Estimated by a model fitted to DFT

We ran estimated HSE06 on Al at a site normally held by Hf adjacent to a single Hf vacancy in monoclinic HfO2 (remark: shallow levels aren't counted) and found that its ε(0/-1) above the valence band maximum is 1.23 eV. When the first-neighbour pair formed by O on the C sublattice and the Cl_Si substitutional defect in 4H-SiC is calculated with surrogate HSE06, the complex binding energy for total charge +3 is 0.68 eV. We ran ML-HSE06 on the C_Si-C_i complex in alpha-quartz SiO2 [P3221] and found that its complex binding energy for total charge +1 is 2.42 eV. When a complex of a Cu interstitial and a Na interstitial in θ-Al2O3 is calculated with surrogate HSE06, the reaction energy gain for Cu_i(+3) + Na_i(+1) → Cu_i–Na_i(+4) is -1.15 eV. When Fe(i)^+1 in ZrO2 [P21/c] (monoclinic) is calculated with ML-HSE06, the rate-limiting migration barrier is 2.7 eV. When the Co_i-Fe_i pair in wurtzite AlN is calculated with estimated HSE06, the energy gain upon Co_i(0) + Fe_i(0) → Co_i–Fe_i(0) is 0.6 eV. We ran surrogate HSE06 on a single Li atom replacing Zr in the first coordination shell of the Ga-on-O substitution in HfZrO4 [Pc] (an ordered alloy) and found that its stabilization energy of the pair in Ga_O(-3) + Li_Zr(-3) → Ga_O–Li_Zr(-6) is -0.99 eV. When a complex of Cl replacing a N atom and substitutional Li on the Ga sublattice in wurtzite GaN is calculated with ML-estimated HSE06, the neutral binding energy is 7.26 eV. When Pd substituting for Si next to an O interstitial in diamond cubic Si [Fd-3m] is calculated with ML-predicted HSE06, the fixed-charge binding energy (q = 0) is 0.57 eV. When the Be interstitial with charge 0 in BN [F-43m] (zinc-blende) is calculated with estimated r2SCAN, the migration barrier is 1.42 eV.